| crystal | symmetry | functional | remark | predicted least direct gap slope with log volume [eV] |
|---|---|---|---|---|
| Sn10H18N2O7Pd | P-1 | ML-r2SCAN+rVV10 | - | 2.52 |
| Na2W2O7 | Imma | ML-r²SCAN | - | -1.06 |
| Nb2CoH19C21N3O8 | P-1 | ML-r2SCAN+rVV10 | - | 0.45 |
| KMgO2 (potassium magnesium oxide) | P-3m1 | ML-r2SCAN+U | - | -3.02 |
| Ba3Sb3N7 | P2/c | ML-r²SCAN | - | -3.52 |
| FrErSrSe3 (francium erbium strontium selenide) | Cmcm | ML-r2SCAN+rVV10 | 4f levels left out | 1.56 |
| Ba2RhIrS6 (barium rhodium iridium sulfide) | Cm | ML-r²SCAN | - | 0.86 |
| C7H11MnN5S7 | P-1 | ML-r2SCAN+rVV10 | - | 0.56 |
| RbAl(WO4)2 | P-3m1 | ML-r²SCAN | - | -0.44 |
| Cs5AlF8 | C2/m | ML-r²SCAN | - | -4.57 |
| C15H10F5NO | Cc | ML-r2SCAN+rVV10 | - | 0.69 |
| Ba8Sc2Te5S6 | I-4m2 | ML-r2SCAN+rVV10 | - | 1.51 |
| LiTlSeO4 | P3m1 | ML-r²SCAN | - | 2.17 |
| BaSr2MnO5 | I4/mcm | ML-r2SCAN+U | - | 0.09 |
| La7YBi8Te16O8 | P4/nmm | ML-r2SCAN+rVV10 | - | 1.46 |
| CuPS4 | P-1 | ML-r2SCAN+rVV10 | - | 0.81 |
| Mg5Ga6O14 (magnesium gallium oxide) | C2/m | ML-r²SCAN | - | -7.16 |
| CaYAgTe2S | Cmcm | ML-r²SCAN | - | 1.71 |
| Sr2Ac2SiO7 | P21 | ML-r²SCAN | - | -4.09 |
| Hf2Sn3PtO8 | R3 | ML-r²SCAN | - | 1.85 |
| GaBi2O4Cl | P4/mmm | ML-r²SCAN | - | 0.55 |
| Ag3Ga(CAs)6 | P-31m | ML-r²SCAN | - | 3.21 |
| Ca4B2S6O25 | Pnna | ML-r²SCAN | - | -3.10 |